Rough figures, taken from calculations and perturbed at random.

The approximate HSE06 number for the (+2/0) transition level below the conduction band of Mg on Ga's site next to a vacancy of As in zinc-blende GaAs (F-43m) is 1.81 eV.
Note that the approximate HSE06 donor ionization energy (+1/0) for Y_Ca–F_i in cubic calcium difluoride (Fm-3m) is 8.20 eV.
As for F on O's site next to interstitial H in cubic Sc2O3 (Ia-3), the (0/−1) acceptor level below the conduction band with approximate HSE06 comes out at about 0.1 eV.
Note that the approximate HSE06 (+7/+5) transition level below the conduction band for C_O–F_O in monoclinic hafnium(IV) oxide (P21/c) (remark: C_O–F_O(+7) has rearranged away from the named sites; C_O–F_O(+7) may not be converged; C_O–F_O(+5) may not be converged) is 3.98 eV.
In this work, the donor ionization energy (+1/0) for C_Al–La_Al in alpha-aluminum(III) oxide (R-3c) at the approximate HSE06 level is about 3.6 eV.
Within the approximate HSE06 approximation, the (0/−1) acceptor level below the conduction band for Be_C–Si_C in diamond (carbon) takes the value about 1.57 eV.
Q: What is the approximate HSE06 (−1/−2) double acceptor level below the conduction band for Cd_Ga–Cd_Ga in zinc blende gallium monophosphide? A: about 0.98 eV.
In approximate HSE06, the (+4/+3) transition level below the conduction band associated with Li on Zn's site next to N on O's site in InGaZnO4 (P2/m, an ordered alloy) (remark: Li_Zn–N_O(+4) has rearranged away from the named sites; Li_Zn–N_O(+4) may not be converged) is about 2.32 eV.
Within the approximate HSE06 approximation, the (0/−2) transition level below the conduction band for Al on Ge's site next to As on Ge's site in rutile GeO2 (P42/mnm) (remark: at or just beyond a band edge in HSE06) takes the value about -0.5 eV.
When F on O's site next to Y on La's site in hexagonal La2O3 (P-3m1) is treated with approximate HSE06, the (+1/−1) transition level below the conduction band is about 0.60 eV.
As for V_Si–H_i in sinoite (disilicon dinitride oxide) (remark: the host may rearrange around v_Si–H_i(+1); the host may rearrange around v_Si–H_i(-1)), the (+1/−1) transition level below the conduction band with approximate HSE06 comes out at about 5.01 eV.
For a system consisting of Al_Si–C_i in diamond cubic elemental silicon (remark: Al_Si–C_i can rearrange into a lower defect), the approximate HSE06 (0/−1) acceptor level below the conduction band is about 0.60 eV.
For the (−1/−2) double acceptor level below the conduction band of P on Si's site next to a vacancy of Si in 4H-SiC (P63mc) (remark: P_Si–v_Si can rearrange into a lower defect), approximate HSE06 yields 0.97 eV.
Modelling V_Ge–H_i in zinc blende Si0.5Ge0.5 (ordered alloy phase) (remark: v_Ge–H_i(+1) can rearrange into a lower defect; v_Ge–H_i(0) can rearrange into a lower defect; at or just beyond a band edge in HSE06) with approximate HSE06, one finds that the donor ionization energy (+1/0) is 0.7 eV.
Modelling Zr on La's site next to interstitial O in hexagonal La2O3 (P-3m1) (remark: the host may rearrange around Zr_La–O_i(-3)) with approximate HSE06, one finds that the (−1/−3) transition level below the conduction band is about 0.43 eV.
Modelling Sb_Si–Te_Si in diamond cubic elemental silicon (Fd-3m) with approximate HSE06, one finds that the (+2/+1) double donor level below the conduction band is 0.9 eV.
